Estimated by a model fitted to DFT

{"compound": "alpha-quartz SiO2", "space_group": "P3221", "system": "complex of the Si vacancy and Sn substituting for Si at nearest-neighbour separation", "method": "surrogate HSE06", "binding energy with pair and constituents neutral [eV]": 1.53}
{"compound": "wurtzite BeO", "space_group": "P63mc", "system": "Zn_Be substitution next to a Co_i interstitial", "method": "ML-estimated HSE06", "remark": "shallow levels aren't counted", "E(0/-1) − E_VBM [eV]": 7.13}
{"compound": "zinc-blende AlAs", "system": "Zn on the Al sublattice next to an extra N atom between lattice sites", "method": "estimated HSE06", "neutral-state association energy [eV]": 1.09}
{"compound": "beta-SiC", "system": "silver in place of one silicon atom next to carbon at a silicon site", "method": "ML-HSE06", "binding energy (positive if they attract) (between neutral defects) [eV]": 0.67}
{"compound": "InP", "space_group": "F-43m", "system": "O(i) carrying total charge -2, zinc-blende", "method": "estimated r2SCAN", "migration barrier [eV]": 1.86}
{"compound": "monoclinic HfO2", "system": "K on the Hf site paired with Sr in place of one Hf atom", "method": "surrogate HSE06", "complex binding energy, K_Hf(-1) + Sr_Hf(0) → K_Hf–Sr_Hf(-1) [eV]": 1.76}
{"compound": "sapphire (Al2O3)", "system": "extra, interstitial Co atom beside substitutional Cl on the O sublattice", "method": "ML-predicted HSE06", "remark": "shallow levels aren't counted", "transition level above valence band (0/-1) [eV]": 7.91}
{"compound": "bixbyite In2O3", "system": "complex of an extra H atom between lattice sites and the Mn_In substitutional defect at nearest-neighbour separation", "method": "ML-predicted HSE06", "remark": "shallow levels aren't counted", "E_C − ε(+2/+1) [eV]": 1.64}
{"compound": "bulk hexagonal BN", "system": "sulfur atom occupying a nitrogen site paired with tantalum replacing a boron atom", "method": "ML-HSE06", "remark": "shallow levels aren't counted", "CBM-referenced depth of ε(+3/+2) [eV]": 4.25}
{"compound": "HfZrO4", "space_group": "Pc", "system": "B on Hf's site next to Sc on Hf's site, an ordered alloy", "method": "estimated HSE06", "defect-pair binding energy for B_Hf(-3) + Sc_Hf(-1) → B_Hf–Sc_Hf(-4) [eV]": -0.25}
{"compound": "diamond cubic Si", "space_group": "Fd-3m", "system": "Se_Si-Li_i pair", "method": "surrogate HSE06", "remark": "shallow levels aren't counted", "distance of the +2/+1 level below the conduction band [eV]": 0.96}
{"compound": "rhombohedral LaAlO3", "system": "Be_La substitutional defect in the first coordination shell of Sr at a site normally held by La", "method": "ML-predicted HSE06", "binding energy (positive if they attract) (Be_La(-3) + Sr_La(-1) → Be_La–Sr_La(-4)) [eV]": -0.27}
{"compound": "Ir", "space_group": "Fm-3m", "system": "O_Ir + V_Ir complex, fcc", "method": "estimated r2SCAN", "long-range migration barrier [eV]": 1.56}
{"compound": "hafnon, HfSiO4", "system": "Ni_Hf-Hf_i pair", "method": "ML-estimated HSE06", "binding energy (positive if they attract) (Ni_Hf(-2) + Hf_i(0) → Ni_Hf–Hf_i(-2)) [eV]": 3.03}
{"compound": "BAs", "system": "N in interstitial configuration, q = 0, zinc-blende", "method": "surrogate HSE06", "long-range migration barrier [eV]": 1.6}
{"compound": "bixbyite Sc2O3", "system": "Nb-on-Sc substitution as a nearest neighbour of a single P atom replacing O", "method": "surrogate HSE06", "fixed-charge binding energy for Nb_Sc(-1) + P_O(-1) → Nb_Sc–P_O(-2) [eV]": 0.72}
{"compound": "rutile (TiO2)", "system": "substitutional calcium on the titanium sublattice paired with substitutional calcium on the titanium sublattice", "method": "ML-predicted HSE06", "charge-conserving binding energy for Ca_Ti(0) + Ca_Ti(0) → Ca_Ti–Ca_Ti(0) [eV]": 0.54}
{"compound": "wurtzite GaN", "space_group": "P63mc", "system": "complex of an extra Li atom between lattice sites and K at a site normally held by Ga at nearest-neighbour separation", "method": "ML-estimated HSE06", "binding energy (positive if they attract) (Fermi level at mid-gap) [eV]": 1.33}
{"compound": "zinc-blende GaP", "system": "one Sn atom in place of a host Ga atom paired with the Ta_Ga substitutional defect at nearest-neighbour distance", "method": "ML-HSE06", "energy gain upon Sn_Ga(+1) + Ta_Ga(-1) → Sn_Ga–Ta_Ga(0) [eV]": 0.39}
{"compound": "SiGe, ordered as zinc blende (the real alloy is random)", "system": "I substituting for Si with Al occupying one Si site as its nearest neighbour", "method": "estimated HSE06", "defect-pair binding energy for Al_Si(-1) + I_Si(+1) → Al_Si–I_Si(0) [eV]": 0.41}
{"compound": "β-Ga2O3", "system": "-3 state of La substituting Ga and migrating via a Ga vacancy", "method": "surrogate r2SCAN", "energy barrier for diffusion (excluding formation) [eV]": 2.24}
{"compound": "bixbyite Y2O3", "system": "P_O-Sr_Y pair", "method": "estimated HSE06", "binding energy (positive if they attract) (between neutral defects) [eV]": 2.63}
{"compound": "germanium", "system": "complex of Na at an interstitial site and Bi at a site normally held by Ge at nearest-neighbour separation", "method": "ML-estimated HSE06", "stabilization energy of the pair in Bi_Ge(+1) + Na_i(+1) → Bi_Ge–Na_i(+2) [eV]": -0.26}
{"compound": "2H-MoS2", "system": "nearest-neighbour pair of Ti substituting for Mo and the Mg_Mo substitutional defect", "method": "ML-predicted HSE06", "remark": "shallow levels aren't counted", "0/-1 level relative to the VBM [eV]": 0.03}